formula & symmetry & system & method & energy of formation [eV] \\
\hline
HfTi3AlGe & Pnma & neutral Hf vacancy, Hf-rich & ML-r²SCAN & 3.5 \\